Machine-learning estimates, not calculations

Ge, -2 state of Ru on Ge moving with a neighbouring V_Ge, diamond-cubic
functional: ML-r2SCAN
kinetic barrier to long-range diffusion: 1.54 eV

SnO2 [P42/mnm], Fe migration by the vacancy mechanism, rutile, on Sn's site, paired with a vacancy of Sn, charge 0
functional: surrogate r2SCAN
migration barrier: 3.29 eV

GaN [P63mc], -4 state of vacancy-assisted Sr on Ga sites (with V_Ga), wurtzite
functional: estimated HSE06
hopping barrier for long-range diffusion: 2.62 eV

monoclinic ZrO2, mobile interstitial Ti carrying total charge +1
functional: estimated r2SCAN
activation energy for migration: 2.66 eV

Si3N4 [P63/m], Be_int, q = 0, β-phase
functional: ML-estimated HSE06
activation energy for migration: 0.64 eV

TiO2, interstitially diffusing Co in charge state +1, anatase
functional: estimated r2SCAN
diffusion barrier: 0.85 eV

HfZrO4, +3 state of mobile interstitial Y, ordered ferroelectric
functional: ML-estimated HSE06
migration barrier: 2.3 eV

SiC [F-43m], As migration by the interstitial mechanism, 3C, charge 0
functional: ML-r2SCAN
migration energy: 1.73 eV

bcc Ta, B_Ta–V_Ta pair
functional: ML-r2SCAN
hopping barrier for long-range diffusion: 1.15 eV

ZnTe [F-43m], Mo migration by the interstitial mechanism, zinc-blende, charge +2
functional: ML-r2SCAN
activation energy for migration: 1.04 eV

Si [Fd-3m], Hf interstitial with charge +4, diamond-cubic
functional: ML-r2SCAN
energy barrier for diffusion (excluding formation): 1.93 eV

CoSi2 [Fm-3m], sodium migration by the vacancy mechanism, fluorite-type, on Si's site, paired with a vacancy of Si
functional: ML-r2SCAN
long-range migration barrier: 2.19 eV

MgO [Fm-3m], migration of interstitial Na, rock-salt, charge +1
functional: estimated r2SCAN
energy barrier for diffusion (excluding formation): 1.29 eV

TiC [Fm-3m], tantalum migration by the vacancy mechanism, rock-salt, on Ti's site, paired with a vacancy of Ti
functional: ML-r2SCAN
migration energy: 5.5 eV

ZnS, Mo on interstitial sites carrying total charge +2, zinc-blende
functional: surrogate HSE06
migration barrier: 1.11 eV

CdTe, vacancy-mediated F_Te (V_Te partner) carrying total charge +1, zinc-blende
functional: ML-estimated r2SCAN
migration barrier: 1.63 eV

LiTaO3 [R3c], interstitial Ru with charge +4, rhombohedral
functional: ML-r2SCAN
migration barrier: 3.1 eV

α-quartz SiO2, H in interstitial configuration carrying total charge -1
functional: ML-r2SCAN
energy barrier for diffusion (excluding formation): 0.7 eV

InP [F-43m], Cl on P moving with a neighbouring V_P carrying total charge +1, zinc-blende
functional: ML-predicted r2SCAN
migration barrier: 2.16 eV

Sc2O3, diffusing As interstitials with charge +5, bixbyite
functional: estimated r2SCAN
hopping barrier for long-range diffusion: 2.22 eV

Pt [Fm-3m], Nb migration by the vacancy mechanism, fcc, on Pt's site, paired with a vacancy of Pt
functional: surrogate r2SCAN
rate-limiting migration barrier: 1.32 eV

AlAs [F-43m], Se substituting As and migrating via a As vacancy in the 0 charge state, zinc-blende
functional: estimated r2SCAN
migration barrier: 2.66 eV

YOF, As on interstitial sites carrying total charge -1, rhombohedral
functional: estimated r2SCAN
energy barrier for diffusion (excluding formation): 1.15 eV

monoclinic HfO2, interstitially diffusing W, q = +4
functional: surrogate HSE06
migration energy: 2.75 eV